# Properties predicted by machine learning for possibly hypothetical materials (not first-principles results)

| Crystal | Symmetry | Method | Band gap Eg neglecting spin-orbit coupling (r2SCAN) [eV] |
|---|---|---|---|
| hexagonal BaH9Mn | P6_3/mmc | ML-r²SCAN | 3.32 |
| triclinic Cl4GdH2Y | P1 | ML-r²SCAN | 3.53 |
| orthorhombic HgKS4U | Imma | ML-r²SCAN | 1.20 |
| ScGa2AlS6 | C2/c | ML-r²SCAN | 1.79 |
| Sr2TeO5 | C2 | ML-r²SCAN | 2.96 |
| triclinic C9H13ClNO2B | P-1 | ML-r²SCAN | 3.56 |
| rhombohedral F4La2S | R-3m | ML-r²SCAN | 4.12 |
| triclinic Be14Ge7N32SiTh8Zn2 | P-1 | ML-r²SCAN | 2.86 |